Estimated by a model fitted to DFT

When migration of interstitial Co in SiC (P63mc) (4H, charge +1) is calculated with ML-r2SCAN, the kinetic barrier to long-range diffusion is 2.23 eV.